These calculated values have been blurred a little, so none is exact.

Using approximate r2SCAN, we find that the E(Si site, 1st atomic layer of Si) − E(main interface site) for the Si0.5Ge0.5/Si(001) heterostructure with an interfacial Ge or Si atom replaced by Te (1.69×10¹⁴ per cm²) (remark: the alloy is an ordered stand-in) is 0.05 eV.
The short answer is that the approximate r2SCAN E(As site, 8th atomic layer of GaAs) − E(main interface site) for P_As at the In0.25Ga0.75As/GaAs(001) interface (1.56×10¹⁴ per cm²) is 0.0 eV.
What does approximate r2SCAN give for the energy at the substitutional site in the second Ge atomic layer relative to the main interface site of a substitutional Ga impurity (Ge or Si site) at the Ge-on-Si(111) interface (1.95×10¹⁴ per cm²)? about -0.04 eV.
When As_N at the In0.25Ga0.75N/GaN(0001) interface (2.85×10¹⁴ per cm²) is treated with approximate r2SCAN, the relative energy E_rel at the nitrogen site in the 4th atomic plane of GaN (main interface site as reference) is about 0.43 eV.
In this work, the energy for As-site substitution in the Al0.25Ga0.75As interior with respect to the main interfacial site for C in place of As at the interface of Al0.25Ga0.75As on GaAs(001) (1.56×10¹⁴ per cm²) at the approximate HSE06 level is 0.05 eV.
Property: energy at the substitutional site in the second Si atomic layer relative to the main interface site; system: B in place of Ge or Si at the interface of Si0.5Ge0.5 on Si(001) (1.69×10¹⁴ per cm²) (remark: the alloy is an ordered stand-in); approximate r2SCAN value: 0.1 eV.
Approximate HSE06 puts the energy on the substitutional site in the interior of Ge relative to the main interface site for GaAs on Ge(001) with P incorporated on Ge sites at the interface (1.55×10¹⁴ per cm²) at about 0.16 eV.
The relative energy ΔE at the substitutional Ga site in the third atomic layer of GaN (main interface site taken as zero) that approximate r2SCAN assigns to Mn in place of Ga or In at the interface of In0.25Ga0.75N on GaN(0001) (2.85×10¹⁴ per cm²) (remark: a nearly equal site gives another shift) is 0.14 eV.
If you need the energy at the substitutional site in the second Si atomic layer relative to the main interface site for C in place of Ge or Si at the interface of Si0.75Ge0.25 on Si(110) (1.19×10¹⁴ per cm²) (remark: the alloy is an ordered stand-in), approximate r2SCAN gives 0.00 eV.
Approximate r2SCAN | the Si0.5Ge0.5/Si(001) heterostructure with an interfacial Ge or Si atom replaced by As (1.69×10¹⁴ per cm²) (remark: the alloy is an ordered stand-in) | E(Si site, 1st atomic layer of Si) − E(main interface site) | 0.08 eV
For an interstitial oxygen impurity at the film-substrate interface of GaAs on Ge(110) (1.46×10¹⁴ per cm²), the energy change on moving from the main interface site to an interstitial site in the bulk of germanium at the approximate r2SCAN level of theory is 0.2 eV.
Approximate HSE06 predicts the interstitial energy in the GaN interior with respect to the main interface site for the copper interstitial at the interface between Al0.25Ga0.75N and the GaN(0001) substrate (2.85×10¹⁴ per cm²) to be 0.02 eV.
For the Si0.75Ge0.25/Si(110) heterostructure with an interfacial Ge or Si atom replaced by Pb (1.19×10¹⁴ per cm²) (remark: the alloy is an ordered stand-in), we find the approximate r2SCAN E(Si site, 1st atomic layer of Si) − E(main interface site) to be -0.02 eV.
Approximate r2SCAN predicts the interstitial site energy at the interface, referenced to the main interface site for the Si0.5Ge0.5/Si(001) heterostructure with an interfacial Ge or Si atom replaced by N (1.69×10¹⁴ per cm²) (remark: another sort of site lies lower; the alloy is an ordered stand-in) to be -0.18 eV.
The approximate HSE06 functional places the relative energy E_rel at the gallium site in the 4th atomic plane of In0.5Ga0.5P (main interface site as reference) for Mn substituting for Al, Ga or In at the In0.5Al0.5P/In0.5Ga0.5P(001) interface (1.55×10¹⁴ per cm²) at about -0.02 eV.
With approximate r2SCAN, the E(Ge site, 1st atomic layer of Ge) − E(main interface site) for Te in place of Ge or Si at the interface of Ge on Si(001) (1.69×10¹⁴ per cm²) is -0.06 eV.
Estimated energy for P-site substitution in the In0.5Ga0.5P interior with respect to the main interfacial site for antimony sitting on arsenic or phosphorus sites where the In0.5Ga0.5P layer meets the underlying GaAs(001) (1.56×10¹⁴ per cm²) (approximate HSE06): about 0.11 eV.
If you need the impurity energy on the Si sublattice in the first atomic plane of Si0.5Ge0.5, referenced to the principal interfacial site for the Si0.5Ge0.5/Si(111) heterostructure with an interfacial Ge or Si atom replaced by B (1.95×10¹⁴ per cm²) (remark: the alloy is an ordered stand-in), approximate HSE06 gives 0.01 eV.
